A fitted model's guesses for known or invented materials

We ran ML-r2SCAN+rVV10 on amorphous ZnTaTiOx (Zn:Ta:Ti = 63:20:17) (remark: a learned potential made the glass) and found that its formation energy is -2.3 eV atom⁻¹.

We ran ML-r2SCAN with HSE06 band edges on an yttrium arsenide/SiGe(110) stack (remark: this method failed a lab check) and found that its n-type barrier height is 0.7 eV.

When amorphous Si61Zr21Zn14B4 oxide is calculated with ML-r2SCAN with HSE06's shift (remark: a learned potential made the glass; this method failed a lab check), the estimated Tauc gap is 5.8 eV.

When amorphous Ge–Te–S (12 at.% Ge, 82 at.% Te and 6 at.% S) is calculated with ML-r2SCAN+rVV10 (remark: a learned potential made the glass), the formation energy is 0.1 eV atom⁻¹.

We ran ML-r2SCAN+rVV10 on Fm-3m KBr(100) on F-43m ZnS(110) (remark: this method failed a lab check) and found that its interfacial work of separation is 0.2 J/m^2.

When a single Ni ↔ Pt site swap in La₃Ni₂Pt₂Ge₄ [#71] (charge: 0) is calculated with ML-DFT (r2SCAN), the close anti-site pair energy is 0.2 eV.

When P212121 BaSiO3(001) on I-42d CuGaS2(110) is calculated with ML-r2SCAN+rVV10 with HSE06 band edges, the VBO (BaSiO₃ − CuGaS₂) is -2.6 eV.

We ran ML-r2SCAN+U on Cs₆PuPtF₁₂ [#2] and found that its formation energy from the elements is -3.0 eV atom⁻¹.

We ran ML-r2SCAN+rVV10 on P63/mmc Co(0001) on R-3m B6As(0001) (remark: this method failed a lab check) and found that its interfacial work of separation is 3.8 J/m^2.

When Cd migration by the interstitial mechanism in CdTe [P63mc] (charge: 2, path: the easiest) is calculated with ML-r2SCAN+rVV10 on a learned potential's paths, the migration energy barrier is 0.4 eV.

We ran ML-hybrid DFT (HSE06) on RbBa₂YTe₄ [#65] and found that its estimated band-gap energy is 2.1 eV.

We ran ML-DFT-PBEsol on the (211) surface plane of ScV₅ [#2] and found that its workfunction is 3.9 eV.

We ran ML-RPBE on the (112̄0) surface plane of Li₅V₃ [#160] and found that its H adsorption energy (RPBE) is -0.6 eV.

When Ho₃Ge₃Ir₈Pd₃ [#215] is calculated with ML-DFT (r2SCAN), the formation energy from the elements is -0.6 eV atom⁻¹.

When amorphous Ga6Te55Ge39 is calculated with ML-r2SCAN+rVV10 (remark: a learned potential made the glass), the formation energy is 0.0 eV atom⁻¹.

When Ti₂TaC₂ [#15] is calculated with ML-DFT-PBEsol, the bulk modulus B is 214 GPa.